- 1L-α-In₂Se₃ (octahedral In down) on a Pt₃Sn(111) electrode: ML-r2SCAN+rVV10 W_ad (unrelaxed) 1.09 J/m²
- monolayer α-In2Se3 (octahedral In down) on Al(110): ML-r2SCAN+rVV10 W_ad (unrelaxed) 1.70 J/m²
- monolayer ZrS2 on V(110): ML-r2SCAN+rVV10 W_ad (unrelaxed) 3.41 J/m²
- monolayer MoSSe (Se side down) on Nb2CS2: ML-r2SCAN+rVV10 W_ad (unrelaxed) 0.36 J/m²
- 1L-PtS₂ on a Bi(011̄2) electrode: ML-r2SCAN+rVV10 W_ad (unrelaxed) 0.38 J/m²
- 1L-BiOBr on a VSe₂ electrode: ML-r2SCAN+rVV10 W_ad (unrelaxed) 0.24 J/m²
- 1L-SnS₂ on an As(0001) electrode: ML-r2SCAN+rVV10 W_ad (unrelaxed) 0.30 J/m²
- 1L-PdSe₂ on a TaC(100) electrode: ML-r2SCAN+rVV10 W_ad (unrelaxed) 1.49 J/m²
- 1L-SnO on a Ti₂CCl₂ electrode: ML-r2SCAN+rVV10 W_ad (unrelaxed) 0.19 J/m²
- 1L-PtTe₂ on a Pt(100) electrode: ML-r2SCAN+rVV10 W_ad (unrelaxed) 2.09 J/m²
- 1L-GaS on a ZrSiS electrode: ML-r2SCAN+rVV10 W_ad (unrelaxed) 0.26 J/m²
- monolayer GaTe on Mg(10-10): ML-r2SCAN+rVV10 W_ad (unrelaxed) 0.32 J/m²
- 1L-α-In₂Se₃ (octahedral In down) on an Ag(110) electrode: ML-r2SCAN+rVV10 W_ad (unrelaxed) 0.91 J/m²
- 1L-arsenene on a Cr(110) electrode: ML-r2SCAN+rVV10 W_ad (unrelaxed) 2.08 J/m²
- 1L-Bi₂Te₃ on a Tl(101̄0) electrode: ML-r2SCAN+rVV10 W_ad (unrelaxed) 0.45 J/m²
- 1L-TiS₃ on a W(111) electrode: ML-r2SCAN+rVV10 W_ad (unrelaxed) 5.54 J/m²
- monolayer GeSe on PdBi2: ML-r2SCAN+rVV10 W_ad (unrelaxed) 0.45 J/m²
- 1L-GaTe on a Ru(101̄0) electrode: ML-r2SCAN+rVV10 W_ad (unrelaxed) 1.61 J/m²
- monolayer GeS on PdTe2: ML-r2SCAN+rVV10 W_ad (unrelaxed) 0.34 J/m²
- 1L-PdSe₂ on a TaN(100) electrode: ML-r2SCAN+rVV10 W_ad (unrelaxed) 3.73 J/m²
- monolayer TiS3 on TaN(100): ML-r2SCAN+rVV10 W_ad (unrelaxed) 3.84 J/m²
- 1L-TiS₃ on a Pd(111) electrode: ML-r2SCAN+rVV10 W_ad (unrelaxed) 1.71 J/m²
- 1L-PtS₂ on a Ru(101̄0) electrode: ML-r2SCAN+rVV10 W_ad (unrelaxed) 3.37 J/m²
- 1L-ZrNCl on a Re(0001) electrode: ML-r2SCAN+rVV10 W_ad (unrelaxed) 0.45 J/m²
- 1L-GeSe on a W(110) electrode: ML-r2SCAN+rVV10 W_ad (unrelaxed) 4.05 J/m²
- 1L-MoSSe (Se side down) on a Ru(101̄0) electrode: ML-r2SCAN+rVV10 W_ad (unrelaxed) 1.50 J/m²
- 1L-PdSe₂ on a Mg(0001) electrode: ML-r2SCAN+rVV10 W_ad (unrelaxed) 3.45 J/m²
- monolayer Sb2Te3 on Os(0001): ML-r2SCAN+rVV10 W_ad (unrelaxed) 2.02 J/m²
- 1L-GaS on a Pb(111) electrode: ML-r2SCAN+rVV10 W_ad (unrelaxed) 0.30 J/m²
- monolayer α-In2Se3 (tetrahedral In down) on NiSi2(110): ML-r2SCAN+rVV10 W_ad (unrelaxed) 0.33 J/m²
- monolayer GaS on NiTe2: ML-r2SCAN+rVV10 W_ad (unrelaxed) 0.24 J/m²